Calculated results with some random noise added

monoclinic HZO (HfZrO4) [Pc, monoclinic], Al_Hf-N_O, alloy in an ordered configuration
functional: approximate HSE06
remark: the host may rearrange around Al_Hf–N_O(+6); Al_Hf–N_O(+6) may not be converged; the host may rearrange around Al_Hf(+1); the host may rearrange around N_O(+5); N_O(+5) may not be converged
binding energy E_b for Al_Hf• + N_O••••• -> (Al_Hf–N_O)•••••• (isolated defects minus complex): 3.61 eV

baddeleyite-type hafnia, W_Hf-Y_Hf
functional: approximate HSE06
binding energy E_b for W_Hf× + Y_Hf′ -> (W_Hf–Y_Hf)′ (isolated defects minus complex): 0.47 eV

wurtzite GaN [P63mc], As on N's site next to C on N's site
functional: approximate HSE06
binding energy E_b for As_N• + C_N× -> (As_N–C_N)• (isolated defects minus complex): 1.2 eV

cubic diamond (carbon), Al_C-As_C
functional: approximate HSE06
binding energy E_b for Al_C× + As_C• -> (Al_C–As_C)• (isolated defects minus complex): -0.55 eV

α-Al2O3 [R-3c], Y on Al's site next to interstitial O
functional: approximate HSE06
remark: the host may rearrange around O_i(+2)
binding energy E_b for Fermi energy at the valence band edge (isolated defects minus complex): 0.28 eV

c-indium(III) oxide, Sn_In-Zn_In
functional: approximate HSE06
binding energy E_b for Fermi energy at mid-gap (isolated defects minus complex): 0.8 eV

hexagonal boron nitride, V_B-V_N
functional: approximate HSE06
remark: v_B can rearrange into a lower defect
binding energy E_b for V_B′ + V_N× -> (V_B–V_N)′ (isolated defects minus complex): 6.36 eV

monoclinic zirconium dioxide, Ga_Zr-Ge_Zr
functional: approximate HSE06
remark: the host may rearrange around Ga_Zr–Ge_Zr(+1)
binding energy E_b for Ga_Zr× + Ge_Zr• -> (Ga_Zr–Ge_Zr)• (isolated defects minus complex): 0.87 eV

wurtzite aluminum nitride [P6_3mc, hexagonal], Si_Al-V_Al
functional: approximate HSE06
remark: v_Al can rearrange into a lower defect
binding energy E_b for Si_Al• + V_Al′′′ -> (Si_Al–V_Al)′′ (isolated defects minus complex): 2.16 eV

beta-Ga2O3 [C2/m], Si on Ga's site next to interstitial O
functional: approximate HSE06
binding energy E_b for Fermi energy at mid-gap (isolated defects minus complex): 0.52 eV

beta-silicon carbide, Al_Si-Al_Si
functional: approximate HSE06
remark: Al_Si(0) may not be converged
binding energy E_b for Al_Si′ + Al_Si× -> (Al_Si–Al_Si)′ (isolated defects minus complex): 0.22 eV

beta-silicon nitride [P6_3/m, hexagonal], Ge_Si-V_N
functional: approximate HSE06
binding energy E_b for Ge_Si× + V_N• -> (Ge_Si–V_N)• (isolated defects minus complex): 1.02 eV